Estimated by a model fitted to DFT

surrogate DFT-r2SCAN gives interstitial Bi diffusion in polar orthorhombic hafnium dioxide (q=+1) a migration barrier of 1.61 eV.